Estimates for ideal, clean interfaces

Task: estimate the ML-estimated r2SCAN+rVV10 result for Fm-3m VN(100) grown on P-62m SrP(10-10) (remark: this method failed a lab check: work of separation).
Answer: work per unit area to separate the interface into two free surfaces 1.17 J/m²

Q: What does ML-estimated r2SCAN+rVV10 give for P63/mmc Nb4AlC3(0001) grown on Fdd2 PdF4(010) (remark: this method failed a lab check: work of separation)?
A: The work per unit area to separate the interface into two free surfaces is 7.2 J/m².

Q: What does ML-estimated r2SCAN+rVV10 give for Fdd2 Y3Ge5(011) grown on P4/mmm NbIr(100)?
A: The work per unit area to separate the interface into two free surfaces is 3.5 J/m².

Q: What does ML-estimated r2SCAN+rVV10 give for P4/mmm TaRu(101) grown on Fm-3m KH(100) (remark: this method failed a lab check: work of separation)?
A: The work per unit area to separate the interface into two free surfaces is 1.15 J/m².

Task: estimate the ML-estimated r2SCAN+rVV10 result for F-43m InP(111)A grown on Fm-3m Rb2O(111).
Answer: work per unit area to separate the interface into two free surfaces 0.45 J/m²

Task: estimate the ML-estimated r2SCAN+rVV10 result for Fm-3m Ni(111) on Pm-3m YbPd(111).
Answer: work per unit area to separate the interface into two free surfaces 3.15 J/m²

Task: estimate the ML-estimated r2SCAN+rVV10 result for Im-3m Nb(110) on I-42d CuInSe2(110) (remark: this method failed a lab check: work of separation).
Answer: work per unit area to separate the interface into two free surfaces 2.57 J/m²

Task: estimate the ML-estimated r2SCAN+rVV10 result for P-3m1 HfS2(0001) grown on R-3m Ba3P2O8(0001).
Answer: work per unit area to separate the interface into two free surfaces 0.25 J/m²